| Compound | Functional | Unrelaxed W_sep [J/m2] |
|---|---|---|
| monolayer α-In₂Se₃ (octahedral In down) contacted by TiN(110) | ML-r2SCAN+rVV10 | 3.1 |
| monolayer BiOBr contacted by VSe₂ | ML-r2SCAN+rVV10 | 0.2 |
| monolayer Bi₂Se₃ contacted by Ta(111) | ML-r2SCAN+rVV10 | 5.8 |
| monolayer MoSi₂N₄ contacted by Nb(110) | ML-r2SCAN+rVV10 | 0.5 |